Calculated results with some random noise added

{"compound": "α-quartz GeO₂", "space_group": "No. 152", "system": "Cuᵢ migration, doubly positive, unpaired electrons: 1", "method": "approximate HSE", "ΔE_m ([0 0 1] direction) [eV]": 0.16}
{"compound": "ZnSe", "space_group": "F-43m", "system": "Sn migration by the vacancy mechanism, zinc-blende, on Zn's site, paired with a vacancy of Zn, charge 0", "method": "approximate r²SCAN", "barrier to long-range migration in three dimensions [eV]": 0.68}
{"compound": "Al1 As1", "system": "antimony–vacancy pair moving on the arsenic sublattice, singly negative", "method": "approximate r²SCAN", "barrier to long-range migration in three dimensions [eV]": 3.23}
{"compound": "CdTe", "space_group": "F-43m", "system": "In migration by the vacancy mechanism, zinc-blende, on Cd's site, paired with a vacancy of Cd, charge -1", "method": "approximate HSE", "barrier to long-range migration in three dimensions [eV]": 1.05}